Machine-learning estimates.

When paired Ge-on-Zn and Zn-on-Ge antisites in CaZnGe (space group No. 186) (charge: 0) is calculated with ML-DFT-r2SCAN, the close anti-site pair energy is 1.13 eV.

When paired Ga-on-Sr and Sr-on-Ga antisites in SrLaGa (space group No. 63) (charge: 0) is calculated with ML-DFT-r2SCAN, the close anti-site pair energy is 2.23 eV.